Sc4SbAsSe2 (P2/m) | ML-r2SCAN | spin-orbit-corrected cohesive energy E_coh 4.9 eV atom⁻¹
KSn2(SbO4)3 (R-3) | ML-r2SCAN | vibrational contribution to the free energy at 1000 K -212 meV atom⁻¹